These calculated values have been blurred a little, so none is exact

SiO₂ in #154, Zr interstitial migration, α-quartz, 2+ charge state, unpaired electrons: 2 by approximate r²SCAN -> migration barrier (along [0 0 1]) 0.2 eV
SnO2 in P42/mnm, Hf migration by the interstitial mechanism, rutile, charge +4 by approximate r²SCAN -> migration barrier (along [0 0 1]) 1.11 eV
YF3 in Pnma, C migration by the interstitial mechanism, orthorhombic, charge +4 by approximate r²SCAN -> migration barrier (along [0 1 0]) 1.61 eV
GaSb in #216, W interstitial migration, zinc-blende, neutral charge state by approximate r²SCAN (remark: At the highest saddle the closed shell isn't the lowest electronic state; If the spin changes on the way, to 2 unpaired electrons, the barrier in r2SCAN in the smaller cell could be as low as 1.24 eV; In r2SCAN, in the smaller cell, this record's own spin lies at only 1.50 eV at the highest saddle of the path with 2 unpaired electrons; If the spin changes on the way, to 4 unpaired electrons, the barrier in HSE06 could be as low as 1.10 eV) -> migration barrier (in all three dimensions) 1.83 eV
GeO₂ in #136, vacancy-assisted diffusion of substitutional Ti on Ge sites, rutile, 4- charge state by approximate r²SCAN -> migration barrier (along [0 0 1]) 3.21 eV
Si₂N₂O in #36, Fe interstitial migration, orthorhombic, 2+ charge state, unpaired electrons: 4 by approximate r²SCAN -> migration barrier (along [0 0 1]) 0.38 eV
NiSi in Pnma, Mg migration by the vacancy mechanism, orthorhombic, on Ni's site, paired with a vacancy of Ni by approximate r²SCAN (remark: 2 of the search's elastic bands or relaxations gave no result, which could hide a lower path) -> migration barrier (along [0 1 0]) 2.69 eV
SiGe in F-43m, Fe migration by the interstitial mechanism, ordered zinc-blende, charge 0, unpaired electrons: 2 by approximate r²SCAN (remark: The search reached its limit of time before it had tried every likely hop, so a lower path is likelier than usual) -> migration barrier (in all three dimensions) 0.74 eV
MgO in Fm-3m, He migration by the interstitial mechanism, rock-salt, charge 0 by approximate r²SCAN -> migration barrier (in all three dimensions) 0.67 eV
Al₂O₃ in #12, F interstitial migration, θ-phase, 1- charge state by approximate r²SCAN -> migration barrier (along [0 1 0]) 1.06 eV
GaAs in #216, Br interstitial migration, zinc-blende, 1- charge state by approximate HSE06 -> migration barrier (in all three dimensions) 0.8 eV
ZnSe in #216, Ar interstitial migration, zinc-blende, neutral charge state by approximate r²SCAN -> migration barrier (in all three dimensions) 0.25 eV